Estimates, from a fitted model

# ML-estimated elastic constant C12 [GPa]; ML-estimated average volume per atom [Å³]; ML-estimated formation enthalpy [eV per atom]
HoNi2B2C2 150, 10.16, -0.44
F2 3.6, 15.15, -0.22
Mn3Ga2As4 35, 20.2, -0.35
Zn3B6PbO14 130, 9.27, -2.31
Ge0.95Se0.94Te0.06 18, 23.8, -0.27
cubic NaH0.2F0.8 (Fm-3m, #225) 23, 12.81, -2.45
ordered K0.5Cs0.5Cl 7.9, 34.9, -2.28
Mg0.92Dy0.08Zn2 43, 16.72, -0.17